Machine-learning estimates, not calculations

According to ML-r2SCAN+rVV10, cubic MgAg(110) on monoclinic MoO2(10-1) has an interface separation energy of 1.95 J m-2. According to ML-r2SCAN+rVV10, orthorhombic V3B4(112) on cubic NbO(100) has an interface separation energy of 4.21 J m-2. According to ML-r2SCAN+rVV10, hexagonal Nb4AlC3(0001) on trigonal BaMg2Bi2(0001) (remark: this method failed a lab check: work of separation) has an interface separation energy of 2.07 J m-2. According to ML-r2SCAN+rVV10, α-W(100) on orthorhombic BaCl2(100) (remark: this method failed a lab check: work of separation) has an interface separation energy of 0.97 J m-2. According to ML-r2SCAN+rVV10, the Y(0001)/CoSi(001) interface (remark: this method has passed no lab check, and failed one on pairs that react) has a work of interfacial separation per unit area of 3.72 J m-2. At the ML-r2SCAN+rVV10 level, B2 LiTl(100) on tetragonal CuAu(110) shows an interface separation energy of 1.98 J m-2. At the ML-r2SCAN+rVV10 level, R-3m Sb2Te2Se(0001) on R-3 YI3(0001) shows an interface separation energy of 0.22 J m-2. At the ML-r2SCAN+rVV10 level, hexagonal Pt2B(10-10) on rhombohedral Ba3Nb2O8(0001) (remark: this method failed a lab check: work of separation) shows an interface separation energy of 0.57 J m-2. At the ML-r2SCAN+rVV10 level, cubic Co2MnGa(110) on cubic ZnSe(110) (remark: this method failed a lab check: work of separation) shows an interface separation energy of 1.5 J m-2. According to ML-r2SCAN+rVV10, cubic LaH2(111) on NaCl-type ThP(100) has an interface separation energy of 1.28 J m-2. According to ML-r2SCAN+rVV10, bct In(101) on hexagonal Na3Sb(0001) (remark: this method failed a lab check: work of separation) has an interface separation energy of 0.74 J m-2. According to ML-r2SCAN+rVV10, tetragonal CdGeAs2(100) on tetragonal AlInP2(100) [zincblende (110)] has an interface separation energy of 0.85 J m-2. At the ML-r2SCAN+rVV10 level, monoclinic Sr2Ru3O10(100) on tetragonal CoSn2(101) shows an interface separation energy of 1.22 J m-2. According to ML-r2SCAN+rVV10, I4/mmm Y2BiO2(103) on Fm-3m LaN(100) (remark: this method failed a lab check: work of separation) has an interface separation energy of 0.95 J m-2. According to ML-r2SCAN+rVV10, Fm-3m Al(111) on Fm-3m K2PtCl6(110) (remark: this method failed a lab check: work of separation) has an interface separation energy of 0.44 J m-2. According to ML-r2SCAN+rVV10, cubic InP(100) on orthorhombic LaYO3(100) has an interface separation energy of 1.02 J m-2. According to ML-r2SCAN+rVV10, tetragonal InGaSb2(001) [zincblende (100)] on tetragonal RbN3(001) has an interface separation energy of 0.58 J m-2. At the ML-r2SCAN+rVV10 level, rhombohedral Bi(0001) on rhombohedral RbErO2(10-14) (remark: this method failed a lab check: work of separation) shows an interface separation energy of 0.34 J m-2. According to ML-r2SCAN+rVV10, orthorhombic Ta5B6(111) on cubic GaP(110) (remark: this method failed a lab check: work of separation) has an interface separation energy of 2.02 J m-2. According to ML-r2SCAN+rVV10, I4/mcm Pt3Ge(211) on P42/mnm SnO2(101) (remark: this method failed a lab check: work of separation) has an interface separation energy of 1.62 J m-2. At the ML-r2SCAN+rVV10 level, α-Ta(111) on tetragonal W2B(001) shows an interface separation energy of 5.47 J m-2. According to ML-r2SCAN+rVV10, trigonal Sc2C(01-11) on tetragonal TiAl(110) has an interface separation energy of 2.32 J m-2. According to ML-r2SCAN+rVV10, P42/mnm IrO2(110) on Fd-3m Bi2Ru2O7(100) has an interface separation energy of 1.71 J m-2. According to ML-r2SCAN+rVV10, cubic Ir(111) on hexagonal BaAg5(11-21) has an interface separation energy of 2.77 J m-2. At the ML-r2SCAN+rVV10 level, cubic LiZn(111) on trigonal Sb2Te(0001) shows an interface separation energy of 1.05 J m-2. According to ML-r2SCAN+rVV10, tetragonal V8N(100) on cubic RuAl(100) has an interface separation energy of 7.07 J m-2. At the ML-r2SCAN+rVV10 level, the Pb(111)/polar orthorhombic hafnia-type HfO2(100) interface (remark: this method failed a lab check: a work of adhesion's change between two substrates) shows a work of interfacial separation per unit area of 0.48 J m-2. According to ML-r2SCAN+rVV10, orthorhombic BaAg2(112) on tetragonal CuGaS2(110) (remark: this method failed a lab check: work of separation) has an interface separation energy of 1.34 J m-2. According to ML-r2SCAN+rVV10, the Hf(0001)/β-silicon nitride-type Si3N4(10−10) interface (remark: this method failed its lab check) has a work of interfacial separation per unit area of 3.27 J m-2. At the ML-r2SCAN+rVV10 level, trigonal Ti3O(10-10) on β-Ta2N(10-10) shows an interface separation energy of 5.69 J m-2. According to ML-r2SCAN+rVV10, cubic ScSe(100) on kesterite-type Cu2ZnSnS4(001) (remark: this method failed a lab check: work of separation) has an interface separation energy of 1.56 J m-2. According to ML-r2SCAN+rVV10, Fd-3m ZrMo2(111) on P2/c ScTaO4(010) (remark: this method failed a lab check: work of separation) has an interface separation energy of 1.92 J m-2.